strontium gallium niobium oxide (Sr2GaNbO6) [I4/m, #87], F atom occupying an O lattice site, at the chemical potential limit most favorable to the defect | ML-r2SCAN with HSE06 band edges (remark: further charges may be stable) | defect formation energy at mid-gap -0.05 eV
praseodymium tungsten oxide (Pr2W3O12) [C2/c, #15], native W interstitial, at the chemical potential limit most favorable to the defect | ML-r2SCAN with HSE06 band edges (remark: further charges may be stable) | defect formation energy at mid-gap 2.61 eV
MgAl2GeP4 [I-4, #82], Sb atom occupying a Ge lattice site | an ML model of the study of a defect (r2SCAN, against HSE06's band edges) (remark: further charges may be stable) | E_form (mid-gap Fermi level, growth conditions favoring the defect) 0.86 eV
copper tantalum telluride (Cu3TaTe4) [Fmm2, #42], Ti atom occupying a Ta lattice site, at the chemical potential limit most favorable to the defect | ML-r2SCAN with HSE06 band edges (remark: further charges may be stable) | defect formation energy at mid-gap -0.22 eV